# Approximate values from a learned model for possibly hypothetical materials (not simulated directly)

Crystal; Symmetry; Theory; Remark; Result
Mg dissolved in Cu at 900 K; -; ML-r²SCAN; -; free energy of segregation to grain boundaries -0.44 eV
zinc-blende BN (110) grown on t-ZrO2 (001); -; ML-r²SCAN+rVV10; this method failed a lab check; work of separation 2.01 J/m²
AlSb (110) contacted by YSi; -; ML-r²SCAN; -; interface energy 0.24 J/m²
PtY on amorphous SiO2; -; ML-r²SCAN; "a learned potential made the glass; this method failed a lab check"; effective work function 3.27 eV
Al2 B1 La1 Os2; P4/mmm; ML-r²SCAN; -; mean linear thermal expansion at 300 K 6.9 ppm/K
In0.125Al0.25Ga0.625Sb/InxAl1−xAs (x = 0.0625) heterojunction on a (001) GaSb substrate; -; ML-HSE06+SOC; this method failed a lab check; electron barrier from the first layer into the second -0.32 eV
Hf1 Mn1 O6 Zr1; C2221; ML-r²SCAN+U; -; mean electron effective mass 2.22 electron masses
Ti20Al6Si5C9; Pmn21; ML-r²SCAN; -; resistivity at 300 K 47 μΩ cm